amorphous Hf₀.₅₃Sc₀.₄₇O₀.₇₀₆N₀.₇₀₆
functional: ML-r2SCAN with HSE06's shift
remark: a learned potential made the glass; this method failed a lab check
estimated Tauc gap: 3.23 eV

CaNi₂RhB in P4/mmm
functional: ML-r2SCAN
formation energy: -0.34 eV per atom